1. trigonal K2Ni2In (space group No. 164): ML-r²SCAN+rVV10 net magnetic moment 0.001 μB/atom
2. orthorhombic CaTa2PbO8 (space group No. 65): ML-r2SCAN meta-GGA cohesive energy 6.22 eV/atom
3. hexagonal Sm3TeO6Cl3 (space group No. 176): ML-r²SCAN+rVV10 (remark: 4f moments left out) net magnetic moment 0.000 μB/atom
4. MnFe2Pd9Pt6 (space group Cmmm): ML-r2SCAN meta-GGA reflectance (550 nm) 68.7 %
5. SnNbF7 (space group P21): ML-r²SCAN+rVV10 shifted to the HSE06 gap direct absorption at 589 nm 0.0 per μm
6. orthorhombic Ba3In2P4 (space group No. 58): ML-r2SCAN meta-GGA hole Frohlich coupling 1.03
7. cubic BaMg3SbAsO9 (space group No. 215): ML-r2SCAN meta-GGA largest longitudinal g 38 mV m/N
8. rhombohedral Sc3TaN3 (space group No. 166): ML-r2SCAN meta-GGA reflectance (633 nm) 55.8 %
9. orthorhombic Si5Ir3 (space group No. 65), neutral Si vacancy defect (VSi): ML-r2SCAN meta-GGA change of the net moment by a vacancy -0.002 μB
10. hexagonal Zn2GaSc3 (space group No. 194): ML-r2SCAN meta-GGA rms Fermi velocity 2.78 ×10⁵ m/s
11. InxAl1−xAs (x = 0.75)–InxAl1−xP (x = 0.5625) heterointerface on InAs(001): ML-HSE06 + spin-orbit coupling predicted first layer's gap 0.69 eV
12. Zn3Ga2Al2 (space group P-1): ML-r2SCAN meta-GGA Poisson ratio 0.384
13. monoclinic TlGaSe3 (space group No. 9): ML-HSE06 hybrid DFT electronic polarisability 22.4 Å³ per formula unit
14. monoclinic Sr3Ag2Bi4 (space group No. 12): ML-r2SCAN meta-GGA volume 32.2 Å³/atom
15. tetragonal Ti2MnRu (space group No. 123): ML-r2SCAN meta-GGA hydrostatic bulk modulus 134 GPa
16. Zr4NRu3 (space group P4/mmm): ML-r2SCAN meta-GGA resistivity times mean free path along best axis 15.8 ×10⁻¹⁶ Ω m²